Formula & Space group & Method & Remark & Result \\
\hline
KIn$_{2}$NpCl$_{6}$ & R3, #146 & ML-DFT-HSE06 & - & estimated E$_{gap}$ 3.63 eV \\
P63/mmc Nb2AlC(10-10) on Fm-3m CaF2(111) & - & ML-r²SCAN+rVV10 & this method failed a lab check & work per unit area to separate the interface into two free surfaces 0.49 J m-2 \\